Estimates for ideal, clean interfaces

* tetragonal Hf3Si2(100) on rock-salt NdSb(100): ML-estimated r²SCAN+rVV10 work of separation 1.89 J m-2
* YOF(0001) (rhombohedral oxyfluoride type) with a Sr(001) overlayer: ML-estimated r²SCAN+rVV10 (remark: this method failed a lab check: a work of adhesion's change between two substrates) work of separation 0.51 J m-2
* F-43m SiC(110) on I4/mmm Ca4As2O(001): ML-estimated r²SCAN+rVV10 work of separation 1.84 J m-2
* P4/mmm FePt(001) on F-43m GaSb(100): ML-estimated r²SCAN+rVV10 (remark: this method failed a lab check: work of separation) work of separation 3.02 J m-2
* tetragonal Pd4Se(100) on orthorhombic Bi2GeO5(100): ML-estimated r²SCAN+rVV10 (remark: this method failed a lab check: work of separation) work of separation 1.62 J m-2
* monoclinic LuTaO4(010) on scheelite-type SrZnF4(112): ML-estimated r²SCAN+rVV10 work of separation 1.52 J m-2
* P-6m2 ZrTe(11-20) on P63/mcm Hf5Si3(0001): ML-estimated r²SCAN+rVV10 work of separation 2.7 J m-2
* OsB2(110) (ruthenium diboride type) with an Ag(001) overlayer: ML-estimated r²SCAN+rVV10 (remark: this method has passed no lab check, and failed one on pairs that react) work of separation 2.46 J m-2
* P42/mnm MgF2(110) on P-4m2 AlInAs2(100) [zincblende (110)]: ML-estimated r²SCAN+rVV10 work of separation 0.41 J m-2
* MoSi2-type OsAl2(001) on rhombohedral CuInO2(01-12): ML-estimated r²SCAN+rVV10 work of separation 2.37 J m-2
* tetragonal VNi3(001) on orthorhombic FeAl6(111): ML-estimated r²SCAN+rVV10 work of separation 4.35 J m-2
* monoclinic TiO(001) on cubic VN(100): ML-estimated r²SCAN+rVV10 work of separation 2.13 J m-2
* F-43m LuNiSb(100) on Fm-3m PbTe(100): ML-estimated r²SCAN+rVV10 work of separation 1.56 J m-2
* bcc K(110) on C15 YPt2(111): ML-estimated r²SCAN+rVV10 work of separation 1.34 J m-2
* tetragonal Mo5Ge3(110) on cubic NiAl(110): ML-estimated r²SCAN+rVV10 work of separation 3.17 J m-2
* rhombohedral As(0001) on hexagonal SrAgP(0001): ML-estimated r²SCAN+rVV10 (remark: this method failed a lab check: work of separation) work of separation 0.72 J m-2
* α-Pa(110) on tetragonal HfSiS(001): ML-estimated r²SCAN+rVV10 work of separation 1.92 J m-2
* CrB-type TaB(010) on rhombohedral SrNiF6(11-20): ML-estimated r²SCAN+rVV10 (remark: this method failed a lab check: work of separation) work of separation 5.24 J m-2
* Ir(111) on Al-ended Nb2AlC(0001) (211 MAX structure): ML-estimated r²SCAN+rVV10 (remark: this method has passed no lab check, and failed one on pairs that react) work of separation 5.15 J m-2
* cubic ZrB12(100) on pyrochlore Bi2Ir2O7(100): ML-estimated r²SCAN+rVV10 work of separation 2.71 J m-2
* rhombohedral CrCl3(0001) on cubic InP(110): ML-estimated r²SCAN+rVV10 work of separation 0.22 J m-2
* tetragonal W2B(101) on anti-ThCr2Si2-type Gd2BiO2(001): ML-estimated r²SCAN+rVV10 work of separation 3.23 J m-2
* P63/mcm Hf5Si3(10-10) on Fm-3m CaS(100): ML-estimated r²SCAN+rVV10 (remark: this method failed a lab check: work of separation) work of separation 1.37 J m-2
* F-43m AlAs(110) on I-42d CdGeAs2(100): ML-estimated r²SCAN+rVV10 work of separation 0.92 J m-2